Estimated by a model fitted to DFT

1. wurtzite BeO (P63mc), C on O's site next to a vacancy of O: surrogate HSE06 hybrid DFT E_b (positive means attraction) for (C(O)-V(O))••• formed from C(O)• + V(O)•• -0.54 eV
2. sphalerite (ZnS), Cu interstitial neighboring an O interstitial: estimated HSE06 hybrid DFT E_b (positive means attraction) for E_F at midgap 0.81 eV